Predictions of a model fitted to DFT for real and hypothetical materials:

ML-r2SCAN+rVV10 run on Co(BrBN)2 (space group No. 12) finished: distance to the next conduction band of its spin = 0.5 eV
ML-r2SCAN+rVV10 run on ReTe2Cl12 (space group No. 43) finished: distance to the next conduction band of its spin = 0.0 eV